Surrogate-model predictions

estimated r²SCAN+rVV10 predicts that Pm-3m ThRh3(100) on C2/m CuAl(001) has a W_sep of 5.74 J m⁻².